Properties predicted by machine learning

diyttrium carbide (0001)/Cu₂CdSnTe₄(001); ML-r2SCAN+rVV10 (remark: this method failed a lab check); work of separation: 2.38 J/m²
I4/mmm In(001) on R3m GeTe(11-20); ML-r2SCAN+rVV10 (remark: this method failed a lab check); work of separation: 0.66 J/m²
strontium hafnate (010)/zinc indium telluride (100); ML-r2SCAN+rVV10 (remark: this method failed a lab check); work of separation: 0.32 J/m²
tin diselenide (0001)/titanium carbide (100); ML-r2SCAN+rVV10 (remark: this method failed a lab check); work of separation: 0.57 J/m²
rubidium trisulfide (100)/cubic zinc sulfide (110); ML-r2SCAN+rVV10 (remark: this method failed a lab check); work of separation: 0.47 J/m²
P-3m1 Zr5Te6(11-20) on P4mm BaTiO3(100); ML-r2SCAN+rVV10 (remark: this method failed a lab check); work of separation: 1.52 J/m²
yttrium phosphide (100)/potassium antimonide (0001); ML-r2SCAN+rVV10 (remark: this method failed a lab check); work of separation: 0.41 J/m²
zirconium triselenide (001)/barium orthostannate (001); ML-r2SCAN+rVV10 (remark: this method failed a lab check); work of separation: 0.36 J/m²
tantalum nitride (112̄0) (P6̄2m)/Ba₃P₄(110); ML-r2SCAN+rVV10 (remark: this method failed a lab check); work of separation: 1.17 J/m²
nickel antimonide (101̄1)/silicon(110); ML-r2SCAN+rVV10 (remark: this method failed a lab check); work of separation: 2.57 J/m²
P63mc GaN(10-10) on R-3 BaSnF6(01-12); ML-r2SCAN+rVV10 (remark: this method failed a lab check); work of separation: 0.87 J/m²
Pnma CaTiO3(010) on Pnma NdGaO3(001); ML-r2SCAN+rVV10 (remark: this method failed a lab check); work of separation: 2.34 J/m²
thulium oxyiodide (001)/scandium(III) sulfide (001); ML-r2SCAN+rVV10 (remark: this method failed a lab check); work of separation: 0.28 J/m²
calcium pyrotantalate (110)/Ca₃PN(110); ML-r2SCAN+rVV10 (remark: this method failed a lab check); work of separation: 1.80 J/m²
beryllium oxide (101̄0)/copper indium diselenide (101); ML-r2SCAN+rVV10 (remark: this method failed a lab check); work of separation: 0.40 J/m²
R-3m RbDyO2(0001) on Fd-3m ZnAl2O4(100), fit 3; ML-r2SCAN+rVV10 (remark: this method failed a lab check); work of separation: 0.88 J/m²